Surrogate-model predictions

Formula  Functional  Remark  Work per unit area to separate the interface into two free surfaces [J/m^2]
α-Co$_2$Si(100) grown on Nowotny–Juza LiZnN(110)  estimated r2SCAN+rVV10  this method failed a lab check: work of separation  3.02
rhombohedral PdCoO$_2$(01$\bar{1}$5) grown on rhombohedral MgPdF$_6$(01$\bar{1}$2)  estimated r2SCAN+rVV10  this method failed a lab check: work of separation  1.47